Approximate values from a learned model for known or invented materials

| formula | symmetry | method | root-mean-square Fermi velocity [×10⁵ m/s] |
|---|---|---|---|
| V4InIr3 | I4/mmm | ML-r²SCAN | 2.53 |
| Ca2PdNbCu6 | Fm-3m | ML-r²SCAN | 4.17 |
| YMg2Ag10 | Fmmm | ML-r²SCAN | 7.08 |
| NiCu3Ga | Cmcm | ML-r²SCAN | 6.92 |
| Sc4OSb2 | I4/mmm | ML-r²SCAN | 2.93 |
| Sc5Pd4Mg | P4/mmm | ML-r²SCAN | 5.24 |
| Y3Mg3Zr12Ir5Au | P-62m | ML-r²SCAN | 2.08 |
| LuFe2C2 | Fddd | ML-r²SCAN | 3.00 |
| In3Y12Sn | P6_3/mmc | ML-r²SCAN | 2.21 |
| Zn9Cd3Sn24Rh4 | P-1 | ML-r²SCAN | 5.33 |
| Sr2Ca16Co3Ni | C2/m | ML-r²SCAN | 2.59 |
| Ca2Nb2InGa5Pt2 | P4/mmm | ML-r²SCAN | 4.81 |
| ScY4Si5 | P4/mmm | ML-r²SCAN | 4.06 |
| MgAl3Zn4Sn6 | Cmmm | ML-r²SCAN | 10.5 |
| TiIn3Sn3Pt | R-3m | ML-r²SCAN | 5.66 |
| MgMnRh6 | C2/m | ML-r²SCAN | 2.27 |